# Learned estimates of DFT results for known or invented materials

Compound; Symmetry; Case; Theory; Remark; Result
Na₆Sb₂O(101̄) surface; C2/c, no. 15; -; ML-r2SCAN+rVV10; -; E_vac − E_VBM 2.57 eV
PtTl₂(110) surface; I4/mcm, no. 140; -; ML-r2SCAN+rVV10; -; surface energy γ 0.63 J/m²
Cs2LiCrO4; Cc; -; ML-r2SCAN+U; -; conduction-band effective mass 12.9 m_e
α-W; -; dilute Si solute; ML-r2SCAN; -; solution enthalpy referenced to the pure solute element 0.53 eV
bilayer IrNiTe4; -; -; ML-r2SCAN+rVV10; this method failed a lab check; reversible work of separation per unit interface area 0.747 J/m²
Ba₃Ti₄Si₁₆N₂₈; P4̄3m, no. 215; -; ML-r2SCAN; -; E_form -1.36 eV/atom
CaBe(PO₄)F; Pmma, no. 51; absolute temperature 300 K; ML-r2SCAN; -; κ_lat without phonon-isotope scattering 3.8 W/(m·K)
Bi₂InTe(111) surface; Fm3̄m, no. 225; -; ML-r2SCAN; -; WF 4.22 eV
Na2LuBiSe4; Imma; (112) surface; ML-r2SCAN+rVV10; -; surface energy γ 0.54 J/m²
Nb₃Si₂Ag₉Te₁₇S₃; P2, no. 3; -; ML-r2SCAN+rVV10; -; effective hole mass 0.97 m_e
NaLuGe2O6; C2/c; neutral O vacancy, O-rich; ML-r2SCAN; -; formation energy 3.62 eV
CsCrO₃F; P1, no. 1; -; ML-r2SCAN; -; predicted energy gap 3.29 eV
Ti₃PdN₂; P4/mmm, no. 123; -; ML-r2SCAN; -; plasma frequency 4.22 eV
PbP₂O₆; C2/m, no. 12; -; ML-r2SCAN+U; -; predicted energy gap 4.87 eV
PtZr₃Bi₂P₂; P3m1, no. 156; -; ML-r2SCAN; -; bulk modulus 113 GPa
AlInSi₃Sn₃Ru₈; P1̄, no. 2; -; ML-r2SCAN+rVV10; -; predicted energy gap 0.00 eV